Machine-learning estimates, not calculations

* InGaZnO4 in P2/m, Sb on Ga's site next to Zn on Ga's site, an ordered alloy: ML-estimated HSE06 hybrid DFT binding energy (positive if they attract) (Fermi level at mid-gap) 0.85 eV
* α-quartz silicon(IV) oxide, aluminum on the silicon site neighboring an interstitial chromium atom: estimated HSE06 hybrid DFT binding energy (positive if they attract) (between neutral defects) 4.93 eV
* gallium mononitride, germanium on the gallium site neighboring an interstitial nickel atom: surrogate HSE06 hybrid DFT (remark: shallow levels aren't counted) transition level above valence band (+2/+1) 1.23 eV
* tungstenite (tungsten(IV) sulfide) in #194, beryllium on the tungsten site neighboring lithium on the tungsten site: ML-estimated HSE06 hybrid DFT binding energy (positive if they attract) (between neutral defects) 1.44 eV
* rutile germanium(IV) oxide in #136, copper on the germanium site neighboring tungsten on the germanium site: estimated HSE06 hybrid DFT binding energy (positive if they attract) (Cu_Ge(-3) + W_Ge(+2) → Cu_Ge–W_Ge(-1)) 2.93 eV
* aluminium nitride, tellurium on the nitrogen site neighboring the nitrogen vacancy: ML-estimated HSE06 hybrid DFT (remark: shallow levels aren't counted) transition level below conduction band (+4/+3) 5.2 eV
* monoclinic hafnium(IV) oxide in #14, barium on the hafnium site neighboring bromine on the oxygen site: surrogate HSE06 hybrid DFT binding energy (positive if they attract) (between neutral defects) 4.74 eV
* wurtzite beryllium monoxide, migration of the C_O–V_O pair, q=-2: ML-predicted HSE06 hybrid DFT migration barrier 5.25 eV
* monoclinic zirconium(IV) oxide in #14, barium on the zirconium site neighboring iron on the zirconium site: estimated HSE06 hybrid DFT (remark: shallow levels aren't counted) transition level above valence band (-2/-3) 2.2 eV
* magnesium monoxide, gallium on the magnesium site neighboring selenium on the oxygen site: estimated HSE06 hybrid DFT binding energy (positive if they attract) (Ga_Mg(+1) + Se_O(+2) → Ga_Mg–Se_O(+3)) -0.61 eV
* zinc monoxide, carbon on the oxygen site neighboring nitrogen on the oxygen site: ML-HSE06 hybrid DFT binding energy (positive if they attract) (C_O(0) + N_O(-1) → C_O–N_O(-1)) 0.46 eV
* 2H-moly disulfide, copper on the molybdenum site neighboring nitrogen on the sulfur site: surrogate HSE06 hybrid DFT binding energy (positive if they attract) (Cu_Mo(-1) + N_S(-1) → Cu_Mo–N_S(-2)) -0.13 eV
* 2H-tungsten(IV) selenide in #194, lithium on the tungsten site neighboring manganese on the tungsten site: surrogate HSE06 hybrid DFT binding energy (positive if they attract) (between neutral defects) 1.15 eV
* β-trisilicon tetranitride, carbon on the nitrogen site neighboring carbon on the nitrogen site: ML-estimated HSE06 hybrid DFT binding energy (positive if they attract) (between neutral defects) 0.83 eV
* elemental silicon, palladium at a substitutional site neighboring antimony at a substitutional site: ML-HSE06 hybrid DFT (remark: shallow levels aren't counted) transition level above valence band (0/-1) 1.01 eV
* ordered Hf0.5Zr0.5O2 in #7, sulfur on the oxygen site neighboring an interstitial nitrogen atom, an ordered alloy: estimated HSE06 hybrid DFT (remark: shallow levels aren't counted) transition level above valence band (-1/-2) 5.41 eV
* BN in F-43m, Nb on B's site next to Si on B's site: ML-estimated HSE06 hybrid DFT binding energy (positive if they attract) (Nb_B(0) + Si_B(+1) → Nb_B–Si_B(+1)) 0.42 eV
* indium monophosphide, barium on the indium site neighboring niobium on the indium site: estimated HSE06 hybrid DFT binding energy (positive if they attract) (Fermi level at mid-gap) 0.78 eV
* 4H-carborundum, arsenic on the carbon site neighboring germanium on the silicon site: surrogate HSE06 hybrid DFT binding energy (positive if they attract) (As_C(+1) + Ge_Si(0) → As_C–Ge_Si(+1)) -0.09 eV
* anatase titanium(IV) oxide, migration of the P_Ti–V_Ti pair, q=-3: ML-predicted r2SCAN meta-GGA migration barrier 2.59 eV
* gallium monoarsenide, lanthanum on the gallium site neighboring tellurium on the arsenic site: surrogate HSE06 hybrid DFT binding energy (positive if they attract) (Fermi level at the conduction band's bottom) 0.05 eV
* rhombohedral LaAlO3 in R-3c, S on O's site next to Ta on Al's site: ML-predicted HSE06 hybrid DFT (remark: shallow levels aren't counted) transition level above valence band (+8/+6) 0.28 eV
* cubic diindium trioxide, silicon on the indium site neighboring silicon on the oxygen site: ML-HSE06 hybrid DFT binding energy (positive if they attract) (between neutral defects) 1.84 eV
* Al2O3 in C2/m, Mo migration by the interstitial mechanism, θ-phase, charge +1: surrogate HSE06 hybrid DFT migration barrier 0.65 eV
* cubic boron monoarsenide, beryllium on the boron site neighboring sodium on the boron site: ML-HSE06 hybrid DFT (remark: shallow levels aren't counted) transition level above valence band (-2/-3) 1.65 eV
* cubic Y2O3 in Ia-3, Zr on Y's site next to interstitial Be: ML-HSE06 hybrid DFT binding energy (positive if they attract) (between neutral defects) 0.38 eV
* zinc-blende ZnS in F-43m, B on Zn's site next to Re on Zn's site: surrogate HSE06 hybrid DFT binding energy (positive if they attract) (between neutral defects) 1.02 eV
* sinoite (disilicon dinitride oxide), sulfur on the oxygen site neighboring tellurium on the nitrogen site: ML-HSE06 hybrid DFT (remark: shallow levels aren't counted) transition level above valence band (+2/+1) 0.61 eV
* hexagonal lanthanum sesquioxide in #164, magnesium on the lanthanum site neighboring an interstitial carbon atom: ML-estimated HSE06 hybrid DFT binding energy (positive if they attract) (Mg_La(-1) + C_i(+4) → Mg_La–C_i(+3)) 1.88 eV
* zircon-type ZrSiO4, boron on the zirconium site neighboring tantalum on the zirconium site: ML-estimated HSE06 hybrid DFT (remark: shallow levels aren't counted) transition level above valence band (+2/+1) 0.2 eV
* SnO in P4/nmm, As migration by the interstitial mechanism, tetragonal, charge +1: ML-predicted HSE06 hybrid DFT migration barrier 0.89 eV
* CuAu-I ordered InGaAs2 in P-4m2, O on As's site next to interstitial C, an ordered alloy: surrogate HSE06 hybrid DFT binding energy (positive if they attract) (between neutral defects) 1.14 eV